Rough figures, taken from calculations and perturbed at random

When the F_O–Nb_Hf center in monoclinic HfO2 [P21/c] is calculated with approximate HSE (remark: some electrons of F_O–Nb_Hf(-3) may be the host's own), the binding energy (positive if they attract) (Fermi level at the conduction band's bottom) is 0.25 eV.